Estimates from a network trained on simulations for known or invented materials (not calculations)

Task: estimate the ML-r²SCAN and r²SCAN+rVV10 result for In<sub>2</sub>Ag<sub>2</sub>Ge<sub>2</sub>SeS<sub>7</sub> (space group No. 21).
Answer: total (electronic + ionic) dielectric constant 9.0

Task: estimate the ML-r2SCAN result for SrS<sub>2</sub>O<sub>4</sub>(VO<sub>4</sub>)<sub>2</sub> (space group No. 14).
Answer: total (electronic + ionic) dielectric constant 11.5